Estimates for ideal, clean interfaces

| Compound | Functional | Remark | Interfacial work of separation [J/m2] |
|---|---|---|---|
| Pm-3m MgAg(100) on P42/mnm GeO2(100) | ML-predicted r2SCAN+rVV10 | this method failed a lab check: work of separation | 2.12 |
| cubic CoSi2(110) on tetragonal NbPd3(112) | ML-predicted r2SCAN+rVV10 | - | 3.98 |
| hexagonal Ta5N6(0001) on rhombohedral NiTiO3(0001) | ML-predicted r2SCAN+rVV10 | this method failed a lab check: work of separation | 4.49 |
| tetragonal MoSi2(101) on cubic Al(100) | ML-predicted r2SCAN+rVV10 | - | 2.52 |
| cubic Ta(111) on cubic AgBr(100) | ML-predicted r2SCAN+rVV10 | this method failed a lab check: work of separation | 2.53 |
| hexagonal TiSe(10-10) on tetragonal YSi2(101) | ML-predicted r2SCAN+rVV10 | - | 1.47 |
| W(100) (Pm-3n) on cubic TmTl(110) | ML-predicted r2SCAN+rVV10 | - | 3.25 |
| cubic MgPd(100) on cubic AgCl(110) | ML-predicted r2SCAN+rVV10 | this method failed a lab check: work of separation | 1.76 |
| tetragonal TaTe4(100) on monoclinic MoTe2(001) | ML-predicted r2SCAN+rVV10 | - | 0.32 |
| orthorhombic BaPd(010) on cubic PrMg2(110) | ML-predicted r2SCAN+rVV10 | - | 1.09 |
| Fm-3m Rh(100) on I41/a CaWO4(001) | ML-predicted r2SCAN+rVV10 | this method failed a lab check: work of separation | 1.08 |
| cubic GaP(100) on orthorhombic BiInO3(100) | ML-predicted r2SCAN+rVV10 | - | 1.03 |
| orthorhombic BaPbO3(001) on orthorhombic Zn2SnO4(010) [spinel (110)] | ML-predicted r2SCAN+rVV10 | - | 1.57 |
| trigonal TiSe2(0001) on tetragonal Mg2NF(001) | ML-predicted r2SCAN+rVV10 | this method failed a lab check: work of separation | 0.57 |
| orthorhombic Pd3S(110) on tetragonal Ti5Te4(100) | ML-predicted r2SCAN+rVV10 | - | 1.85 |
| hexagonal Zr2InN(0001) on hexagonal SrIn2P2(0001) | ML-predicted r2SCAN+rVV10 | this method failed a lab check: work of separation | 2.67 |
| cubic Mo3Al2C(100) on tetragonal SrWO4(101) | ML-predicted r2SCAN+rVV10 | this method failed a lab check: work of separation | 0.95 |
| cubic ZrRu(111) on cubic LaCd(110) | ML-predicted r2SCAN+rVV10 | - | 3.3 |
| cubic Ca(111) on tetragonal In(101) | ML-predicted r2SCAN+rVV10 | - | 1.56 |
| P4/nmm HfSiS(001) on P4/nmm BaHCl(001) | ML-predicted r2SCAN+rVV10 | this method failed a lab check: work of separation | 0.26 |
| orthorhombic SrNbO3(100) on orthorhombic Sr2Nb2O7(010) | ML-predicted r2SCAN+rVV10 | this method failed a lab check: work of separation | 2.74 |
| hexagonal NbSi2(10-10) on tetragonal CoPt(100) | ML-predicted r2SCAN+rVV10 | - | 5.2 |
| Pm-3m CsBr(110) on I4/mmm Ba2SnO4(001) | ML-predicted r2SCAN+rVV10 | - | 0.44 |
| cubic Li(110) on cubic VN(100) | ML-predicted r2SCAN+rVV10 | - | 1.86 |